{"formula": "ZnZrO3", "sg": "R-3c", "xc": "ML-DFT-r2SCAN", "hole mass [m_e]": 1.74}
{"formula": "Be3HAu3Se2O11", "sg": "No. 2", "xc": "ML-DFT-r2SCAN", "hole mass [m_e]": 2.58}
{"formula": "NiZn4S5", "sg": "No. 5", "xc": "ML-DFT-r2SCAN", "hole mass [m_e]": 1.56}
{"formula": "dichromium pentoxide (Cr2O5)", "sg": "No. 59", "xc": "ML-r2SCAN+U", "hole mass [m_e]": 6.9}